ML-r2SCAN predicts that Gd2IrO6 [P212121] (remark: without LO-TO splitting) has a highest phonon wavenumber at q = 0 (without LO–TO splitting) of 750 cm-1. ML-HSE06 predicts that LiCa3OsO6 (01-12) [R-3c] (from the bulk band edges) has a VBM depth below vacuum of 3.53 eV. ML-r2SCAN with HSE06's shift gives non-crystalline Hf0.95Al0.05OxNy (N/(N+O) = 0.05) (remark: a learned potential made the glass; this method failed a lab check) a predicted band gap energy by the Tauc method of 4.70 eV. ML-r2SCAN+rVV10 predicts that cesium calcium iodide (CsCaI3) [Pnma] has a m_e* of 0.93 mₑ. ML-r2SCAN and r2SCAN+rVV10 predicts that Bi2OS2 [Pbcn] has an optical permittivity ε_opt of 10.4. ML-r2SCANh predicts that Pr4U2AlS11 [Pnma] has a ΔH_f of -2.16 eV/atom. ML-HSE06 predicts that Cd2AuGaTe4 [P21/c] has a predicted band-gap energy of 1.30 eV. ML-r2SCAN+rVV10 gives F-43m GaAs (110) with a Fm-3m Co2MnSi (110) overlayer (remark: this method failed a lab check) a work of separation W_sep of 2.23 J m-2.